Surrogate-model predictions

1. α-Al2O3 (R-3c), La on Al's site next to S on O's site: ML-estimated HSE06 (remark: shallow levels aren't counted) (2+/+) level relative to the valence band maximum 2.1 eV